Values estimated by a neural network for materials that may not exist (not first-principles results)

formula & space group & method & r2SCAN band gap with spin-orbit coupling [eV] \\
\hline
ScTaO4 & C2/m & ML-r2SCAN with spin–orbit coupling & 4.40 \\